A fitted model's guesses for known or invented materials:

| Crystal | Space group | System | Functional | Remark | Result |
|---|---|---|---|---|---|
| Ca4PtGa3 | Amm2 | - | ML-r2SCAN meta-GGA | - | Drude plasma energy ħΩ_p 3.54 eV |
| S2Ni2Sn | P4/mbm | - | ML-r2SCAN meta-GGA | - | estimated band gap 0.00 eV |
| Na3V2Ni8P3O20 | Fdd2 | Cr on Ni's site | ML-HSE06 hybrid DFT | further charges may be stable | charge-state transition level (0/-) referenced to the VBM 2.83 eV |
| La6YIn5(221) | Cmmm | - | ML-r2SCAN meta-GGA | - | vacuum work function 3.22 eV |
| amorphous 61HfO2-30MgO-9BaO (mol%) | - | - | ML-r2SCAN with HSE06's shift | a learned potential made the glass; this method failed a lab check | estimated Tauc bandgap Eg 5.57 eV |
| Ge32OSe31 | Pm-3m | (100) surface | ML-r2SCAN meta-GGA | - | surface energy σ 0.15 J/m2 |
| Ca4SiN4 | P2_1/c | Eu incorporated on the Ca sublattice | ML-HSE06 hybrid DFT | further charges may be stable | charge-state transition level (+/0) referenced to the VBM 1.24 eV |
| ZnS(110) covered by GdSi | - | - | ML-r2SCAN meta-GGA | - | interface energy per unit area -1.20 J/m2 |